Surrogate-model predictions

a film of PrB6(111) on AlB2(0001) was studied in ML-r²SCAN+rVV10, where its work of separation W_sep equals 2.5 J m⁻². Im-3m Na(110) on R32 Ni3Se2(10-11) was studied in ML-r²SCAN+rVV10, where its work of separation W_sep equals 1.1 J m⁻². a film of TaO2(110) on BiF3(100) was studied in ML-r²SCAN+rVV10 (remark: this method failed a lab check: work of separation), where its work of separation W_sep equals 1.5 J m⁻². Y(0001) on Si-ended W5Si3(110) (W5Si3 structure) was studied in ML-r²SCAN+rVV10 (remark: this method has passed no lab check, and failed one on pairs that react), where its work of separation W_sep equals 3.1 J m⁻².